Properties predicted by machine learning for real and hypothetical materials.

* Ac(110)/YCuO2(10-10): ML-r²SCAN+rVV10 with HSE06 band edges (remark: this method failed a lab check) φ_Bn 1.1 eV
* Zr(10-10)/rhombohedral BaTiO3(11-20): ML-r²SCAN+rVV10 with HSE06 band edges (remark: this method failed a lab check) φ_Bn 0.2 eV
* Ag(111)/SrSe(100): ML-r²SCAN+rVV10 with HSE06 band edges (remark: this method failed a lab check) φ_Bn 0.9 eV
* Im-3m Na(110) on Fm-3m SrS(100), fit 2: ML-r²SCAN+rVV10 with HSE06 band edges (remark: this method failed a lab check) φ_Bn 0.3 eV
* TiN(100)/TeO2(100), fit 3: ML-r²SCAN+rVV10 with HSE06 band edges (remark: this method failed a lab check) φ_Bn 1.4 eV
* Dy(10-10)/InGaO3(0001): ML-r²SCAN+rVV10 with HSE06 band edges (remark: this method failed a lab check; 4f levels left out) φ_Bn -0.4 eV
* VH2(111)/MnPS3(001): ML-r²SCAN+rVV10 with HSE06 band edges (remark: this method failed a lab check) φ_Bn 0.7 eV
* Nb2Se(100)/SrO(100): ML-r²SCAN+rVV10 with HSE06 band edges (remark: this method failed a lab check) φ_Bn 1.5 eV
* TaO2(100)/AlGa3N4(010) [wurtzite (11-20)]: ML-r²SCAN+rVV10 with HSE06 band edges (remark: this method failed a lab check) φ_Bn 0.8 eV
* P63/mmc Ti2GaC(0001) on Fd-3m ZnAl2S4(110): ML-r²SCAN+rVV10 with HSE06 band edges (remark: this method failed a lab check) φ_Bn 0.9 eV
* Nb2AlC(0001)/ferroelectric orthorhombic ZrO2(100), fit 4: ML-r²SCAN+rVV10 with HSE06 band edges (remark: this method failed a lab check) φ_Bn 1.1 eV
* Pm-3m FeNi3(110) on Fm-3m CaF2(111): ML-r²SCAN+rVV10 with HSE06 band edges (remark: this method failed a lab check) φ_Bn 3.0 eV
* Ni2Si(001)/CaSe(100): ML-r²SCAN+rVV10 with HSE06 band edges (remark: this method failed a lab check) φ_Bn 1.1 eV
* Im-3m K(111) on Pnma SrSnO3(001): ML-r²SCAN+rVV10 with HSE06 band edges (remark: this method failed a lab check) φ_Bn 0.0 eV
* NiSi2(111)/Bi2Se3(0001): ML-r²SCAN+rVV10 with HSE06 band edges (remark: this method failed a lab check) φ_Bn -0.9 eV
* Fm-3m TiN(100) on Pmc21 ScAlN2(110) [wurtzite (10-10)]: ML-r²SCAN+rVV10 with HSE06 band edges (remark: this method failed a lab check) φ_Bn 1.6 eV
* Fm-3m TiN(100) on Immm Na2PtO2(001), fit 2: ML-r²SCAN+rVV10 with HSE06 band edges (remark: this method failed a lab check) φ_Bn 0.9 eV
* P63/mmc Ti(10-11) on P63/mmc CuAlO2(10-10): ML-r²SCAN+rVV10 with HSE06 band edges (remark: this method failed a lab check) φ_Bn 1.4 eV
* YB12(111)/CaO(100): ML-r²SCAN+rVV10 with HSE06 band edges (remark: this method failed a lab check) φ_Bn 2.0 eV
* LuIr2(100)/SiC(110) (F-43m): ML-r²SCAN+rVV10 with HSE06 band edges (remark: this method failed a lab check) φ_Bn 0.8 eV
* In(101)/tetragonal BaTiO3(210): ML-r²SCAN+rVV10 with HSE06 band edges (remark: this method failed a lab check) φ_Bn 0.1 eV
* P6422 TaSi2(10-10) on P21/m ZrSe3(001): ML-r²SCAN+rVV10 with HSE06 band edges (remark: this method failed a lab check) φ_Bn 0.2 eV
* Ti5Si3(10-10)/BaMoO4(001): ML-r²SCAN+rVV10 with HSE06 band edges (remark: this method failed a lab check) φ_Bn 0.7 eV
* Os(0001)/cubic PbTiO3(110): ML-r²SCAN+rVV10 with HSE06 band edges (remark: this method failed a lab check) φ_Bn 0.3 eV
* Fm-3m Cu(100) on I-4 Cu2ZnSnS4(001): ML-r²SCAN+rVV10 with HSE06 band edges (remark: this method failed a lab check) φ_Bn 0.4 eV
* TiC(100)/BP(110): ML-r²SCAN+rVV10 with HSE06 band edges (remark: this method failed a lab check) φ_Bn 1.0 eV
* Pt(111)/AlSb(110): ML-r²SCAN+rVV10 with HSE06 band edges (remark: this method failed a lab check) φ_Bn 0.9 eV
* Fd-3m YPt2(111) on P63/mmc Sc2O2S(0001): ML-r²SCAN+rVV10 with HSE06 band edges (remark: this method failed a lab check) φ_Bn 0.7 eV
* P63/mmc Ti3Al(0001) on R-3m Sr3P2O8(0001): ML-r²SCAN+rVV10 with HSE06 band edges (remark: this method failed a lab check) φ_Bn 2.2 eV
* Pb(110)/SnSe(010) (Cmcm): ML-r²SCAN+rVV10 with HSE06 band edges (remark: this method failed a lab check) φ_Bn 0.1 eV
* TaN(10-10) (P-6m2)/Sb2TeSe2(0001): ML-r²SCAN+rVV10 with HSE06 band edges (remark: this method failed a lab check) φ_Bn 0.5 eV
* Pt2B(0001)/K2UO4(001): ML-r²SCAN+rVV10 with HSE06 band edges (remark: this method failed a lab check) φ_Bn 1.8 eV